Estimated by a model fitted to DFT

{"formula": "chalcopyrite AgGaTe₂(110) covered by tetragonal Hf₅Te₄(110)", "xc": "ML-predicted r2SCAN+rVV10", "remark": "this method failed a lab check: work of separation", "work of separation [J/m²]": 0.7}
{"formula": "I4/mmm Hf3Te2(001) on I41/a SrWO4(001)", "xc": "ML-predicted r2SCAN+rVV10", "remark": "this method failed a lab check: work of separation", "work of separation [J/m²]": 0.42}
{"formula": "R-3m B13C2(01-12) on P-4m2 Si3Ge(112) [diamond structure (110)]", "xc": "ML-predicted r2SCAN+rVV10", "remark": "this method failed a lab check: work of separation", "work of separation [J/m²]": 3.12}
{"formula": "NaTl-type LiGa(110) covered by tetragonal BaNb₄O₆(001)", "xc": "ML-predicted r2SCAN+rVV10", "work of separation [J/m²]": 1.29}
{"formula": "orthorhombic Na₂PtO₂(011) covered by 2H-AgAlO₂(112̄0)", "xc": "ML-predicted r2SCAN+rVV10", "work of separation [J/m²]": 1.12}
{"formula": "Al₃Sc(111) on top of Fe2P-structured Pd₂Si(112̄1)", "xc": "ML-predicted r2SCAN+rVV10", "remark": "this method has passed no lab check, and failed one on pairs that react", "work of separation [J/m²]": 2.85}
{"formula": "Fm-3m Ac(111) on Fm-3m La(111)", "xc": "ML-predicted r2SCAN+rVV10", "work of separation [J/m²]": 1.59}
{"formula": "defect chalcopyrite ZnAl₂Te₄(100) covered by orthorhombic BaZnOS(010)", "xc": "ML-predicted r2SCAN+rVV10", "work of separation [J/m²]": 0.21}
{"formula": "TiN(001) on top of fluorite-structured CdF₂(111)", "xc": "ML-predicted r2SCAN+rVV10", "remark": "this method failed a lab check: a work of adhesion's change between two substrates", "work of separation [J/m²]": 1.13}
{"formula": "F-43m GaSb(100) on F-43m CuI(110)", "xc": "ML-predicted r2SCAN+rVV10", "work of separation [J/m²]": 0.2}
{"formula": "Pm-3m CoAl(100) on I-4 ZnIn2Se4(100)", "xc": "ML-predicted r2SCAN+rVV10", "remark": "this method failed a lab check: work of separation", "work of separation [J/m²]": 2.36}
{"formula": "cubic NiAl(111) covered by hexagonal NiAs(101̄0)", "xc": "ML-predicted r2SCAN+rVV10", "work of separation [J/m²]": 2.52}
{"formula": "P4/mmm SrNb4O6(001) on P-1 Nb2Se9(010)", "xc": "ML-predicted r2SCAN+rVV10", "remark": "this method failed a lab check: work of separation", "work of separation [J/m²]": 1.37}
{"formula": "hexagonal Hf(0001) covered by orthorhombic AuSn₄(001)", "xc": "ML-predicted r2SCAN+rVV10", "work of separation [J/m²]": 2.86}
{"formula": "monoclinic AlNbO₄(110) covered by rhombohedral NaRhO₂(101̄4)", "xc": "ML-predicted r2SCAN+rVV10", "work of separation [J/m²]": 1.25}
{"formula": "Pnma PdSi(101) on Pnma Sr2Sn(001)", "xc": "ML-predicted r2SCAN+rVV10", "remark": "this method failed a lab check: work of separation", "work of separation [J/m²]": 1.67}
{"formula": "cubic Mg₂Ge(111) covered by cubic HfRu(111)", "xc": "ML-predicted r2SCAN+rVV10", "remark": "this method failed a lab check: work of separation", "work of separation [J/m²]": 3.57}
{"formula": "tetragonal BiOI(001) covered by tetragonal AgGaS₂(101)", "xc": "ML-predicted r2SCAN+rVV10", "work of separation [J/m²]": 0.25}
{"formula": "rhombohedral Fe₂O₃(011̄2) covered by tetragonal AgInSe₂(101)", "xc": "ML-predicted r2SCAN+rVV10", "work of separation [J/m²]": 0.66}
{"formula": "F-43m BP(110) on Pnma LaGaO3(100)", "xc": "ML-predicted r2SCAN+rVV10", "work of separation [J/m²]": 2}
{"formula": "Cmcm LaRh(001) on Pmmn Ag3Sn(001)", "xc": "ML-predicted r2SCAN+rVV10", "work of separation [J/m²]": 1.94}
{"formula": "cubic BeS(110) covered by antifluorite Rh₂P(111)", "xc": "ML-predicted r2SCAN+rVV10", "remark": "this method failed a lab check: work of separation", "work of separation [J/m²]": 0.91}
{"formula": "bcc Cs(100) covered by hexagonal Hf(101̄0)", "xc": "ML-predicted r2SCAN+rVV10", "work of separation [J/m²]": 0.84}
{"formula": "body-centered tetragonal In(101) covered by orthorhombic IrGe(001)", "xc": "ML-predicted r2SCAN+rVV10", "work of separation [J/m²]": 1.87}
{"formula": "cubic SrO(100) covered by C40 NbGe₂(0001)", "xc": "ML-predicted r2SCAN+rVV10", "remark": "this method failed a lab check: work of separation", "work of separation [J/m²]": 1.01}
{"formula": "cubic CaSe(100) covered by hexagonal Cr₂AlC(0001)", "xc": "ML-predicted r2SCAN+rVV10", "remark": "this method failed a lab check: work of separation", "work of separation [J/m²]": 1.41}
{"formula": "rock-salt KF(100) covered by tetragonal Ga₂AsP(100) [zincblende (110)]", "xc": "ML-predicted r2SCAN+rVV10", "work of separation [J/m²]": 0.24}
{"formula": "L10 MnPt(001) covered by fcc Pt(110)", "xc": "ML-predicted r2SCAN+rVV10", "work of separation [J/m²]": 5.19}
{"formula": "tetragonal TaP(103) covered by cubic ScPt(110)", "xc": "ML-predicted r2SCAN+rVV10", "work of separation [J/m²]": 2.42}
{"formula": "cubic RuAl(110) covered by hexagonal Hf₂S(0001)", "xc": "ML-predicted r2SCAN+rVV10", "work of separation [J/m²]": 4.75}
{"formula": "InSe(0001) (P6₃/mmc) covered by cubic RbBr(100)", "xc": "ML-predicted r2SCAN+rVV10", "work of separation [J/m²]": 0.19}
{"formula": "cubic Laves phase PrPt₂(100) covered by tetragonal ZrSiSe(001)", "xc": "ML-predicted r2SCAN+rVV10", "work of separation [J/m²]": 1.23}